Estimated by a model fitted to DFT

estimated r2SCAN+rVV10 predicts that LaNbO₄ (110) [C2/c] on an InGaO₃ (0001) [P6₃/mmc] substrate has an interface separation energy of 1.59 J/m². estimated r2SCAN+rVV10 predicts that IrO₂ (110) [P4₂/mnm] on an Al (111) [Fm-3m] substrate has an interface separation energy of 3.61 J/m². estimated r2SCAN+rVV10 gives P63/mmc Zr(10-11) on R3m KBrO3(11-20) (remark: this method failed a lab check: work of separation) an interface separation energy of 8.57 J/m². estimated r2SCAN+rVV10 gives PdSb₂ (100) [Pa-3] on a RbCaF₃ (110) [Pm-3m] substrate (remark: this method failed a lab check: work of separation) an interface separation energy of 0.34 J/m². estimated r2SCAN+rVV10 predicts that Sm (0001) [P6₃/mmc] on a ScB₁₂ (111) [Fm-3m] substrate has an interface separation energy of 4.47 J/m². estimated r2SCAN+rVV10 gives P4/mmm PdHg(101) on R-3m CuAlO2(01-12) (remark: this method failed a lab check: work of separation) an interface separation energy of 0.79 J/m². estimated r2SCAN+rVV10 gives TiB₂ (10-12) [P6/mmm] on a PtSn (10-11) [P6₃/mmc] substrate an interface separation energy of 3.25 J/m². estimated r2SCAN+rVV10 gives P63/mmc WB2(0001) on I4/mmm NbGa3(001) an interface separation energy of 4.87 J/m². estimated r2SCAN+rVV10 gives Fm-3m ScSe(100) on P63/mcm Zr5Al3C(10-10) an interface separation energy of 1.47 J/m². estimated r2SCAN+rVV10 gives Tl(0001) on HfSiO4(100) (zircon structure) (remark: this method failed a lab check: a work of adhesion's change between two substrates) a work of interfacial separation per unit area of 0.49 J/m². estimated r2SCAN+rVV10 predicts that Bi (0001) [R-3m] on a Hf (0001) [P6₃/mmc] substrate has an interface separation energy of 1.53 J/m². estimated r2SCAN+rVV10 predicts that Pt (111) on NiSi (210) (remark: this method has passed no lab check, and failed one on pairs that react) has a work of interfacial separation per unit area of 3.96 J/m².